Surrogate-model predictions

At the estimated HSE06 level, a complex of an indium atom occupying a tungsten site and a H_i interstitial in 2H-WSe2 [P63/mmc] (remark: shallow levels aren't counted) shows a 0/-1 thermodynamic level below the CBM of 1.24 eV.